Machine-learning estimates, not calculations

4H-SiC, complex of an As_Si substitution and an indium atom occupying a carbon site | surrogate HSE06 | pair binding energy at total charge 0 0.97 eV
zinc-blende SiGe, Fe_Si-H_i pair, an ordered alloy | surrogate HSE06 | association energy for Fe_Si(0) + H_i(-1) → Fe_Si–H_i(-1) 0.43 eV
alpha-Al2O3 [R-3c], In_Al-Na_Al complex | estimated HSE06 | energy released by the reaction In_Al(0) + Na_Al(-1) → In_Al–Na_Al(-1) 0.22 eV
monoclinic ZrO2 [P21/c], nearest-neighbour pair of an empty O lattice site and a vacancy on the O sublattice | ML-estimated HSE06 | charge-conserving binding energy for v_O(0) + v_O(0) → v_O–v_O(0) 0.12 eV
monoclinic HfO2, nearest-neighbor pair of substitutional La on the Hf sublattice and a F_O substitution | ML-predicted HSE06 | binding energy (positive if they attract) (F_O(+1) + La_Hf(-1) → F_O–La_Hf(0)) 0.56 eV
wurtzite GaN, Si on Ga's site next to Zr on Ga's site | surrogate HSE06 | binding energy (positive if they attract) (Si_Ga(+1) + Zr_Ga(+1) → Si_Ga–Zr_Ga(+2)) -0.38 eV
silicon, interstitial Cr atom paired with one C atom in an interstitial position at nearest-neighbour distance | ML-estimated HSE06 | binding energy of the complex formed via C_i(-1) + Cr_i(+1) → C_i–Cr_i(0) 2.08 eV
wurtzite ZnO, Ag on the Zn sublattice and an interstitial Cl atom side by side | ML-HSE06 | stabilization energy of the pair in Ag_Zn(0) + Cl_i(+1) → Ag_Zn–Cl_i(+1) 0.49 eV